These calculated values have been blurred a little, so none is exact

HfO2 [Pca21], C on O's site next to Si on Hf's site
functional: approximate HSE06
remark: some electrons of C_O–Si_Hf(-4) may be the host's own
binding energy (positive if they attract) (C_O(-2) + Si_Hf(-2) → C_O–Si_Hf(-4)): -0.04 eV